Estimates for ideal, clean interfaces

## Cu3Sn(001)/SrAgP(10-12) interface
estimated r²SCAN+rVV10 results
remark: this method failed a lab check: work of separation
work of separation W_sep: 1.42 J/m2